At the ML-r2SCAN+rVV10 level, Zn₃SnPbF₁₄ [P2₁/c] shows an estimated band gap of 2.38 eV.